Estimates for ideal, clean interfaces

[surrogate r²SCAN+rVV10] MnIr(110) on a TaO2(110) substrate: work of separation = 2.2 J/m²
[surrogate r²SCAN+rVV10] F-43m GaAs(100) on I-4 ZnIn2Se4(100): work of separation = 2.7 J/m²
[surrogate r²SCAN+rVV10] VH2(111) on a BaMoO3(111) substrate: work of separation = 2.8 J/m²
[surrogate r²SCAN+rVV10] C2/m AlNbO4(110) on Pn-3m Cu2O(110): work of separation = 1.1 J/m²
[surrogate r²SCAN+rVV10] Im-3m W(110) on Fm-3m HfN(100): work of separation = 3.7 J/m²
[surrogate r²SCAN+rVV10] ThO2(111) (fluorite type)/Pb(111) interface (remark: this method failed a lab check: a work of adhesion's change between two substrates): work of separation = 0.4 J/m²
[surrogate r²SCAN+rVV10] TaAs2(10-1) on a Ti2O3(11-20) substrate: work of separation = 1.1 J/m²
[surrogate r²SCAN+rVV10] RuSb2(010) on a Cu2HgSiS4(110) substrate: work of separation = 0.7 J/m²
[surrogate r²SCAN+rVV10] ScPt3(100) on a BaPd(010) substrate: work of separation = 2.1 J/m²
[surrogate r²SCAN+rVV10] Cu(111) on a SrY2O4(100) substrate (remark: this method failed a lab check: work of separation): work of separation = 0.8 J/m²
[surrogate r²SCAN+rVV10] BaAg5(0001) on a MnO2(101) substrate (remark: this method failed a lab check: work of separation): work of separation = 2 J/m²
[surrogate r²SCAN+rVV10] Nb21S8(100) on an IrSi(011) substrate: work of separation = 3.5 J/m²
[surrogate r²SCAN+rVV10] I-42m V3S(110) on P-6m2 WC(10-10): work of separation = 4.3 J/m²
[surrogate r²SCAN+rVV10] tetragonal YSi2(001) on a Pt(111) substrate: work of separation = 4.4 J/m²
[surrogate r²SCAN+rVV10] BeAl2O4(101) (olivine type)/W(110) interface (remark: this method failed a lab check: a work of adhesion's change between two substrates): work of separation = 2.1 J/m²
[surrogate r²SCAN+rVV10] F-43m HoNiSb(110) on Pnma YF3(010): work of separation = 0.8 J/m²